At the ML-r2SCAN+rVV10 level, orthorhombic SbInO₂ [Imma] shows a ΔHf of -1.30 eV/atom.
At the ML-PBEsol level, tetragonal Ba₂MgRh₂Cu [P4̄m2] shows a ΔHf of -0.14 eV/atom.
At the ML-r²SCAN level, Zr5Zn2P [I4/mcm] shows a ΔHf of -0.56 eV/atom.
According to ML-r2SCAN+rVV10, orthorhombic Er₂TiTe₅ [Pbam] has a ΔHf of -1.27 eV/atom.
According to ML-HSE06, SrTi(AsO4)2 [C2/m] has a ΔHf of -2.17 eV/atom.
According to ML-r2SCAN+rVV10, cubic Ba₂GeTe₅ [Fm3̄m] has a ΔHf of -0.99 eV/atom.
According to ML-r²SCAN, tetragonal AcPdAsO [P4/nmm] has a ΔHf of -2.05 eV/atom.
According to ML-r²SCAN, Al4SbPo3 [P-6m2] has a ΔHf of -0.16 eV/atom.